Estimates from a network trained on simulations for materials that may not exist:

Fm-3m Pt(111) on C2/c PrNbO4(110)
functional: ML-r2SCAN+rVV10 with HSE06 band edges
remark: this method failed a lab check; 4f levels left out
Schottky barrier height for electrons: 3.0 eV